* Ag1 As1 Na2 [Cmme, orthorhombic]: ML-r²SCAN+D4 magnetic moment 0.00 μB per atom